Note: every value here is a machine-learned estimate of the named method's result; none was calculated or measured. Some random noise has been added.

If ML-predicted HSE06 is used for a N atom occupying an As lattice site neighboring interstitial Na in GaAs, the resulting binding energy Eb for neutral pair from neutral constituents (positive if bound) is 0.7 eV.
Using ML-predicted HSE06, we find that the binding energy of the complex for neutral defects (energy cost of separating the pair) for a nearest-neighbor V_{O}–Mn_{Zr} pair in monoclinic ZrO2 is 3.4 eV.
At the ML-predicted HSE06 level, the binding energy (positive if they attract) (between neutral defects) for Cr on Si's site next to interstitial S in zinc-blende SiGe (F-43m, an ordered alloy) is 1.58 eV.
The relaxed work of adhesion that ML-predicted r2SCAN+rVV10 assigns to the Tl (0001)/ZrO2 (-111) (baddeleyite structure) interface after the addition of C at an areal density of 9.0 nm^-2 (remark: this method failed a lab check: a work of adhesion's change between two substrates) is 0.7 J/m2.
The relaxed work of adhesion obtained with ML-predicted r2SCAN+rVV10 for Ru (0001) on SrO (110) (rock salt type) with a sheet density of 1.3e15 Si atoms per cm² trapped beneath the film (remark: this method failed a lab check: a work of adhesion's change between two substrates) is 2.11 J/m2.
The interfacial work of separation obtained with ML-predicted r2SCAN+rVV10 for the Bi (0001)-on-Pd2Si (0001) (Fe2P type) interface carrying C at a coverage of 1.89 ML (remark: this method has passed no lab check, and failed one on pairs that react) is 0.8 J/m2.
Based on ML-predicted HSE06, the binding energy (> 0 is attractive) for neutral defects for the N–Ba complex (N_i–Ba_Ge) in Ge is estimated at about 2.05 eV.
What does ML-predicted r2SCAN+rVV10 give for the relaxed separation energy per unit area of the Li (110)/B-terminated TiB2 (0001) (aluminium diboride type) junction incorporating 1.3e15 atoms/cm² of O (remark: this method has passed no lab check, and failed one on pairs that react)? about 1.2 J/m2.
The ML-predicted r²SCAN number for the work of separation (relaxed, with the impurity staying on whichever surface gives the lower energy) of the Pd (001)/W2C (111) (ζ-Fe2N type) interface after the addition of P impurities at 3.1e14 cm⁻² (remark: not checked against measurements) is 3.0 J/m2.
